Approximate values: calculated results with some random noise added.

With approximate HSE06, the association energy (energy cost of separating the pair) for neutral pair from neutral constituents for Bi on Ge's site next to interstitial H in diamond-cubic Ge (Fd-3m) is 1.5 eV.
Applied to C on Si's site next to interstitial Cl in diamond cubic Si (Fd-3m) (remark: the host may rearrange around C_Si–Cl_i(0)), approximate HSE06 gives the (0/+) level's depth below the conduction band minimum as 0.2 eV.
The n-type Schottky barrier height for PdCu3/c-BN(110) (remark: this method failed its lab check), according to approximate r2SCAN with HSE06 band edges, is about 2.19 eV.
The predicted n-type Schottky barrier height for MoSi2(101) [I4/mmm] on a GaSb(110) [F-43m] substrate (remark: this method failed a lab check: a barrier's change between two metals on one substrate), using approximate r2SCAN+rVV10 with HSE06 band edges, is about -0.2 eV.
Approximate HSE06 | a substitutional Ge impurity (Al or Ga site) at the Al0.25Ga0.75As/GaAs(001) interface (1.56×10¹⁴ cm⁻²) | segregation energy E_seg from the Al0.25Ga0.75As interior | 0.01 eV
